formula & space group & system & functional & migration barrier Em [eV] \\
\hline
La3As2 & #127 & lanthanum vacancy hopping, path: the easiest & ML-r2SCAN on a learned potential's paths & 1.02 \\